All results below come from a machine-learned surrogate that estimates what the named method would give; none is a calculation or measurement. Some random noise has been added.

When Si (Fd-3m) containing one S atom in an interstitial position and a single F interstitial as nearest neighbours is treated with surrogate HSE06, the binding energy (energy released when two neutral defects form a neutral pair) is 1.30 eV.
At the surrogate HSE06 level, the attachment energy (one extra neutral interstitial joining a neutral cluster, positive if bound) for an extra Cr atom between lattice sites bound to a dopant-vacancy complex of composition C4V in silicon is 1.86 eV.
We report the surrogate HSE06 pair binding energy (energy of the isolated neutral defects minus that of the neutral pair) for SiGe, ordered as zinc blende (the real alloy is random) containing one Ta atom in place of a host Si atom and one Fe atom in an interstitial position as nearest neighbours as about 2.0 eV.
With surrogate HSE06, the defect-pair binding energy (all species neutral, positive for attraction) for a complex of an interstitial Mo atom and interstitial N at nearest-neighbour separation in silicon is 1.7 eV.
For a system consisting of SiGe containing a single Pt atom replacing Si and the Ge monovacancy as nearest neighbours, the surrogate HSE06 neutral-pair binding energy (positive when the pair is more stable than its separate neutral parts) is 2.30 eV.
For a system consisting of the Mo_i defect held at the dopant-decorated vacancy AsV in Ge (Fd-3m), the surrogate HSE06 trap binding energy (last interstitial only, all species neutral, positive if trapped) is 3.0 eV.
Q: What is the surrogate HSE06 incremental binding energy (separate cluster and interstitial minus the combined complex, all neutral) for the vacancy-centred Se3V cluster in Ge after capturing the Ag interstitial? A: 2.3 eV.
The binding energy (drop in energy from two distant neutral defects to one neutral pair) that surrogate HSE06 assigns to the 1NN complex of the Hf_Ge substitutional defect with the Bi-on-Si substitution in SiGe (F-43m) is 1.6 eV.
System: an extra Ta atom between lattice sites trapped by a complex of one vacancy and one Bi on adjoining lattice sites in Si (Fd-3m); functional: surrogate HSE06; trapping energy (energy released when the neutral cluster binds one more neutral interstitial): about 3.2 eV.
The short answer is that the surrogate HSE06 neutral-interstitial binding energy for Si (Fd-3m) containing an extra Ni atom between lattice sites attached to the In3V complex is 1.24 eV.
Question: For the nearest-neighbour configuration of Re on the Si sublattice and Au at an interstitial site in SiGe, ordered as zinc blende (the real alloy is random), what is the complex binding energy (sum of the two neutral formation energies minus that of the neutral pair) in surrogate HSE06? Answer: about 1.4 eV.
